RbTaMoSe4 [Pmm2], for T = 300 K
functional: ML-r2SCAN+rVV10
isotopically pure lattice thermal conductivity: 4 W/(m K)

BaCa2Nd6O12 [P-6]
functional: ML-r2SCAN
mean lattice thermal conductivity with one isotope of each element at 300 K by the Boltzmann equation in r2SCAN: 2.1 W/(m K)

V2LaO4 [C2/c], for T = 300 K
functional: ML-r2SCAN
isotopically pure lattice thermal conductivity: 8 W/(m K)

Be7Cd3Se2S8 [P3m1], temperature: 300
functional: ML-r2SCAN
mean lattice thermal conductivity with one isotope of each element at 300 K by the Boltzmann equation in r2SCAN: 11 W/(m K)

KNaPuBr6 [P-31c], for T = 300 K
functional: ML-r2SCAN+U+rVV10
isotopically pure lattice thermal conductivity: 0.5 W/(m K)

NdLa2O4Cl [P4/mmm], for T = 300 K
functional: ML-r2SCAN
isotopically pure lattice thermal conductivity: 5 W/(m K)

ordered BeTe0.5Se0.5 [P-4m2]
functional: ML-r2SCAN
mean lattice thermal conductivity with one isotope of each element at 300 K by the Boltzmann equation in r2SCAN: 74 W/(m K)

Sr2MgGe2OS6 [P-421m], for T = 300 K
functional: ML-r2SCAN
isotopically pure lattice thermal conductivity: 1.8 W/(m K)

Cu3Mo2O9 [Pnma], at 300 K
functional: ML-r2SCAN+U
isotopically pure lattice thermal conductivity: 1.4 W/(m K)

Cs2NbSeS2 [C2/m], for T = 300 K
functional: ML-r2SCAN+rVV10
isotopically pure lattice thermal conductivity: 0.5 W/(m K)

Tl2ZrF6 [C2/c], for T = 300 K
functional: ML-r2SCAN
isotopically pure lattice thermal conductivity: 0.8 W/(m K)

indium(II) oxide (InO) [P63/mmc], for T = 300 K
functional: ML-r2SCAN+rVV10
isotopically pure lattice thermal conductivity: 24 W/(m K)

Ba21Sr3Se8O48 [C2/m], for T = 300 K
functional: ML-r2SCAN
isotopically pure lattice thermal conductivity: 0.9 W/(m K)

K2Sn2Ge2O7 [P-3m1], for T = 300 K
functional: ML-r2SCAN
isotopically pure lattice thermal conductivity: 2.7 W/(m K)

SrZn(CO3)2 [Cmce], for T = 300 K
functional: ML-r2SCAN
isotopically pure lattice thermal conductivity: 1.9 W/(m K)

Cs2MoSe2O [P21], temperature: 300
functional: ML-r2SCAN+rVV10
mean lattice thermal conductivity with one isotope of each element at 300 K by the Boltzmann equation in r2SCAN: 0.6 W/(m K)

Sr7MgW16O48 [C2/m], for T = 300 K
functional: ML-r2SCAN+U
isotopically pure lattice thermal conductivity: 3 W/(m K)

Li2SiSe3 [Cc]
functional: ML-r2SCAN+rVV10
mean lattice thermal conductivity with one isotope of each element at 300 K by the Boltzmann equation in r2SCAN: 3.1 W/(m K)

Ca3GeSe4 [Pmm2]
functional: ML-r2SCAN
mean lattice thermal conductivity with one isotope of each element at 300 K by the Boltzmann equation in r2SCAN: 2.9 W/(m K)

aluminium iodate (Al(IO3)3) [P63], temperature: 300
functional: ML-r2SCAN
mean lattice thermal conductivity with one isotope of each element at 300 K by the Boltzmann equation in r2SCAN: 2.2 W/(m K)

CdFe2Te4 [I-42m], for T = 300 K
functional: ML-r2SCAN
isotopically pure lattice thermal conductivity: 2.7 W/(m K)

Mg2HgTe3 [P-1], temperature: 300
functional: ML-r2SCAN+rVV10
mean lattice thermal conductivity with one isotope of each element at 300 K by the Boltzmann equation in r2SCAN: 0.8 W/(m K)

ThZr6Ni7In3GeBi3 [R3], temperature: 300
functional: ML-r2SCAN+rVV10
mean lattice thermal conductivity with one isotope of each element at 300 K by the Boltzmann equation in r2SCAN: 6 W/(m K)

perovskite samarium manganite, for T = 300 K
functional: ML-r2SCAN+U
isotopically pure lattice thermal conductivity: 6 W/(m K)